Read every value below as a machine-learned estimate of what the stated method would give, not as a calculation or measurement. Some random noise has been added.

With exchange and correlation described by ML-predicted r2SCAN, the energy of segregation (dopant at the optimal interface site minus dopant in the semiconductor) for the aluminum-on-Ge substitution at an interface site in the ScCu (relaxed from COD 1523972)/Ge(110) stack (remark: an idealized interface) is -0.7 eV.
The binding energy (positive if they attract) (between neutral defects) obtained with ML-predicted HSE06 for Au_Si-Cu_Si in diamond cubic Si (Fd-3m, #227) is 0.9 eV.
The dopant segregation energy obtained with ML-predicted r2SCAN for phosphorus on a host lattice site at the Si(111) face beneath a layer of Ti2In5 (remark: an idealized interface) is -1.1 eV.
ML-predicted r2SCAN predicts the interfacial work of separation for an overlayer of NiAl(110) on rock salt-structured TaN(110) with 0.43 ML of manganese at the buried interface (remark: not checked against measurements) to be 3.43 J/m^2.
We consider the aluminum interstitial at the junction of NiGa and Si(001) (remark: an idealized interface), for which the ML-predicted r2SCAN dopant segregation energy is -2.35 eV.
ML-predicted HSE06 predicts the E_b (isolated defects minus complex) for neutral defects for the Hf–Se complex (Hf(Si)–Se(O)) in zircon-type O4SiZr to be 0.8 eV.
For reference, the ML-predicted r2SCAN segregation energy (final minus initial energy as the dopant leaves the semiconductor interior for the best interface site) for the Al_i defect placed at the Mg (hcp)-on-SiGe(001) interface (remark: an idealized interface) is -3.39 eV.
If you need the pairing energy for neutral pair from neutral constituents (energy released on pairing) for Br on C's site next to F on C's site in 3C-SiC (F-43m), ML-predicted HSE06 gives 2.2 eV.
[ML-predicted HSE06] The association energy (energy cost of separating the pair) for neutral defects for a pair made of a platinum interstitial defect and substitutional zirconium on the germanium site in zinc-blende SiGe (ordered alloy phase) is about 3.2 eV.
